Rough figures, taken from calculations and perturbed at random.

As for a nearest-neighbor Y_{Hf}–S_{O} pair in monoclinic HfO2 (remark: S_O–Y_Hf(+7) may not be converged; S_O(+8) may not be converged; a level of S_O–Y_Hf may be missing), the binding energy (positive if they attract) (S_O(+8) + Y_Hf(-1) → S_O–Y_Hf(+7)) with approximate HSE06 comes out at 1.35 eV.
This section concerns a nearest-neighbor Ga_{Al}–Ca_{Al} pair in sapphire (Al2O3) (remark: some electrons of Ca_Al–Ga_Al(-3) may be the host's own; some electrons of Ga_Al(-2) may be the host's own), whose binding energy (positive if they attract) (Ca_Al(-1) + Ga_Al(-2) → Ca_Al–Ga_Al(-3)) in approximate PBE0 is -0.81 eV.
The predicted binding energy (positive if they attract) (Hf_Y(0) + Zr_Y(0) → Hf_Y–Zr_Y(0)) for Hf on Y's site next to Zr on Y's site in cubic Y2O3 (Ia-3), using approximate r2SCAN, is 0.51 eV.
Modelling a nearest-neighbor H_{i}–Si_{Ga} pair in InGaZnO4 (P2/m, no. 10, long-range-ordered alloy) with approximate PBE0, one finds that the binding energy (positive if they attract) (Si_Ga(+1) + H_i(+1) → Si_Ga–H_i(+2)) is -0.1 eV.
As for S on As's site next to a vacancy of In in CuAu-I ordered InGaAs2 (P-4m2, an ordered alloy) (remark: v_In can rearrange into a lower defect), the binding energy (positive if they attract) (S_As(+1) + v_In(-2) + e⁻ → S_As–v_In(-2)) with approximate HSE06 comes out at about 1.18 eV.
For a nearest-neighbor Y_{Hf}–Ga_{Hf} pair in ordered Hf0.5Zr0.5O2 (Pc, no. 7, long-range-ordered alloy), the approximate PBE0 binding energy (positive if they attract) (Ga_Hf(0) + Y_Hf(-1) → Ga_Hf–Y_Hf(-1)) is 0.36 eV.
The approximate HSE06 prediction for the binding energy (positive if they attract) (Fermi level at the valence band's top) of a nearest-neighbor Sn_{In}–Si_{In} pair in CuAu-type In0.5Ga0.5As (long-range-ordered alloy) is 0.31 eV.
